None of the values below was calculated or measured; each is a machine-learned estimate of what the named method would yield. Some random noise has been added.

The ML-HSE06 value of the association energy (energy released on pairing, with all species neutral) for one Ru atom in an interstitial position in the first coordination shell of substitutional Ta on the Al site in θ-Al2O3 is 2.10 eV.
Our ML-HSE06 estimate of the association energy (energy released on pairing, with all species neutral) for Ca substituting for Mo adjacent to an adsorbed Ta atom in monolayer MoS2 is about 5.24 eV.
Question: For a single Sb atom replacing O directly beside a single Co interstitial in GeO2 (P42/mnm), what is the pairing energy (isolated neutral defects minus neutral pair, positive if bound) in ML-HSE06? Answer: about 1.05 eV.
Modelling Ag on the Mo sublattice paired with the Si-on-S substitution at nearest-neighbour distance in bulk 2H-MoS2 with ML-HSE06, one finds that the neutral binding energy (referenced to the two isolated neutral defects, positive if pairing is favoured) is 1.2 eV.
